Formula  Functional  Remark  Density [g/cm3]
amorphous Al56Si28Y16 oxide  ML-r2SCAN+rVV10  a learned potential made the glass  3.27
a-Ge–Si–Sb (39 at.% Ge, 42 at.% Si and 19 at.% Sb)  ML-r2SCAN+rVV10  a learned potential made the glass  4.68
a-Ti-Al-O-N (cation ratio Ti:Al = 94:6, N/(N+O) = 0.65)  ML-r2SCAN+rVV10  a learned potential made the glass  4.18
a-PbPOx (Pb:P = 71:29)  ML-r2SCAN+rVV10  a learned potential made the glass  7.05
a-InSnGaSiOx (In:Sn:Ga:Si = 37:31:21:11)  ML-r2SCAN+rVV10  a learned potential made the glass  6.00
a-As–Sb–P (19 at.% As, 12 at.% Sb and 69 at.% P)  ML-r2SCAN+rVV10  a learned potential made the glass  3.58
amorphous Ge24Sb9Se50S17  ML-r2SCAN+rVV10  a learned potential made the glass  4.03
amorphous niobium tantalum oxide (Nb0.96Ta0.04O2.5)  ML-r2SCAN+rVV10  a learned potential made the glass  4.22
a-AlGeBOx (Al:Ge:B = 66:26:8)  ML-r2SCAN+rVV10  a learned potential made the glass  3.56
a-SiZrAlLaOx (Si:Zr:Al:La = 54:26:14:6)  ML-r2SCAN+rVV10  a learned potential made the glass  3.41
amorphous Ta54Ba20Ga16Ge10 oxide  ML-r2SCAN+rVV10  a learned potential made the glass  6.63
a-Sb–Te–Se (12 at.% Sb, 51 at.% Te and 37 at.% Se)  ML-r2SCAN+rVV10  a learned potential made the glass  5.39
amorphous tin strontium oxide (Sr/(Sn+Sr) = 0.19)  ML-r2SCAN+rVV10  a learned potential made the glass  6.11
amorphous Ge27Sb10Te55S8  ML-r2SCAN+rVV10  a learned potential made the glass  5.31
amorphous Si31Se29Te40  ML-r2SCAN+rVV10  a learned potential made the glass  3.96
amorphous Hf36Sc30Al19Zr15 oxide  ML-r2SCAN+rVV10  a learned potential made the glass  6.29